Estimates for ideal, clean interfaces

Compound; Method; Remark; Result
YCo₅(0001) with a tin(100) overlayer; estimated r²SCAN+rVV10; -; work of interfacial separation 2.92 J m-2
titanium monosilicide (210) with a tungsten disilicide (001) overlayer; estimated r²SCAN+rVV10; -; work of interfacial separation 2.67 J m-2
chromium nitride (100) with a terbium arsenide (100) overlayer; estimated r²SCAN+rVV10; this method failed a lab check: work of separation; work of interfacial separation 1.16 J m-2
Cmcm ZrGe2(010) on P63mc GaN(11-20); estimated r²SCAN+rVV10; this method failed a lab check: work of separation; work of interfacial separation 2.81 J m-2
neodymium aluminate (112̄0) with a LiGa(110) overlayer; estimated r²SCAN+rVV10; this method failed a lab check: work of separation; work of interfacial separation 1.11 J m-2
gallium arsenide (100) with a barium stannate (110) overlayer; estimated r²SCAN+rVV10; -; work of interfacial separation 1.02 J m-2
rubidium sulfide (110) with a tantalum phosphide (103) overlayer; estimated r²SCAN+rVV10; this method failed a lab check: work of separation; work of interfacial separation 0.74 J m-2
cesium dichloroiodide (101̄1) with a zirconium trialuminide (101) overlayer; estimated r²SCAN+rVV10; this method failed a lab check: work of separation; work of interfacial separation 1.88 J m-2
lanthanum gallate (110) with an aluminum carbide (0001) overlayer; estimated r²SCAN+rVV10; -; work of interfacial separation 1.2 J m-2
TiN(001) on KBr(001) (rock salt structure); estimated r²SCAN+rVV10; this method failed a lab check: a work of adhesion's change between two substrates; work of separation (WoS) 0.34 J m-2
TiPtGe(100) with a bismuth indate (110) overlayer; estimated r²SCAN+rVV10; -; work of interfacial separation 1.67 J m-2
Pmc21 AlInN2(010) [wurtzite (10-10)] on F-43m AlP(110); estimated r²SCAN+rVV10; -; work of interfacial separation 2.53 J m-2
YCu₅(112̄1) with a NdCd(111) overlayer; estimated r²SCAN+rVV10; -; work of interfacial separation 2.43 J m-2
monoclinic gallium oxide (100) with a nickel chloride (0001) overlayer; estimated r²SCAN+rVV10; -; work of interfacial separation 0.3 J m-2
zirconium disulfide (0001) with a TbHg(100) overlayer; estimated r²SCAN+rVV10; this method failed a lab check: work of separation; work of interfacial separation 2.65 J m-2
gadolinium niobate (221̄) with a KLaO₂(0001) overlayer; estimated r²SCAN+rVV10; -; work of interfacial separation 0.54 J m-2
interface between vanadium(110) and tugarinovite-structured molybdenum dioxide (100); estimated r²SCAN+rVV10; this method has passed no lab check, and failed one on pairs that react; work of separation (WoS) 3.95 J m-2
aluminum(111) with a palladium(100) overlayer; estimated r²SCAN+rVV10; -; work of interfacial separation 4.75 J m-2
Pt₂Ge(112̄1) with a neodymium hexaboride (111) overlayer; estimated r²SCAN+rVV10; -; work of interfacial separation 2.29 J m-2
trigonal lanthanum oxide (0001) with a Ti₃AlC(111) overlayer; estimated r²SCAN+rVV10; this method failed a lab check: work of separation; work of interfacial separation 1.77 J m-2
scandium antimonide (100) with a Co₂FeGa(100) overlayer; estimated r²SCAN+rVV10; -; work of interfacial separation 3.16 J m-2
Pm-3n Nb3Te(111) on Pnma InSbS3(001); estimated r²SCAN+rVV10; this method failed a lab check: work of separation; work of interfacial separation 2.66 J m-2
interface between aluminum(001) and Mg-terminated aluminium diboride-structured magnesium diboride (0001); estimated r²SCAN+rVV10; this method has passed no lab check, and failed one on pairs that react; work of separation (WoS) 2.02 J m-2
P6322 Ni3N(10-11) on I-42d ZnSnSb2(100); estimated r²SCAN+rVV10; this method failed a lab check: work of separation; work of interfacial separation 2.47 J m-2
Fd-3m ScNi2(111) on P-3m1 Ac2O3(0001); estimated r²SCAN+rVV10; this method failed a lab check: work of separation; work of interfacial separation 1.56 J m-2
germanium selenide (001) with a CuMnAs(001) overlayer; estimated r²SCAN+rVV10; this method failed a lab check: work of separation; work of interfacial separation 1.55 J m-2
LiPd(0001) with a FeNi(100) overlayer; estimated r²SCAN+rVV10; -; work of interfacial separation 3.73 J m-2
PtGeSe(010) with a Ru₂B₃(101̄1) overlayer; estimated r²SCAN+rVV10; this method failed a lab check: work of separation; work of interfacial separation 1.89 J m-2
barium magnesium tungstate (111) with a Pd₂B(101) overlayer; estimated r²SCAN+rVV10; this method failed a lab check: work of separation; work of interfacial separation 1.27 J m-2
zirconium disilicide (001) with a LaNi₂(110) overlayer; estimated r²SCAN+rVV10; -; work of interfacial separation 3.08 J m-2
Ti₂GaC(101̄0) with a niobium arsenide (101) overlayer; estimated r²SCAN+rVV10; -; work of interfacial separation 1.78 J m-2
I4/mmm VNi3(101) on P6222 NbSi2(10-10); estimated r²SCAN+rVV10; -; work of interfacial separation 5.02 J m-2